Estimated by a model fitted to DFT

crystal & system & functional & remark & result \\
\hline
monoclinic HfO2 & interstitial Cr next to interstitial Ni & ML-HSE06 & shallow levels aren't counted & depth of the -1/-2 level below the CBM 0.37 eV \\
wurtzite AlN & Mn_Al-Zr_Al complex & ML-HSE06 & shallow levels aren't counted & transition level above valence band (+3/+2) 0.03 eV \\
wurtzite GaN & substitutional Si on the N site paired with substitutional P on the N site at nearest-neighbour distance & ML-predicted HSE06 & - & binding energy of the 0 complex 0.42 eV \\
monoclinic ZrO2 & Sc on Zr's site next to interstitial O & surrogate HSE06 & - & pair binding energy at total charge -3 -0.22 eV \\